Rough figures, taken from calculations and perturbed at random

HfZrO4 (Pc), Sr on Hf's site next to interstitial H, an ordered alloy
functional: approximate HSE
remark: the host may rearrange around Sr_Hf–H_i(+1)
transition level above valence band (+1/-1): 0.94 eV

4H-SiC, Al(Si)–C(i)
functional: approximate HSE
binding energy (positive if they attract) (Al_Si(-1) + C_i(+2) → Al_Si–C_i(+1)): 1.44 eV

GaN (P63mc), As migration by the vacancy mechanism, wurtzite, on N's site, paired with a vacancy of N, charge +1
functional: approximate r²SCAN
migration barrier (in all three dimensions): 4.92 eV

InP, diffusion of the Ge(In)-V(In) complex, -2 charge state
functional: approximate HSE
migration barrier (in all three dimensions): 2.38 eV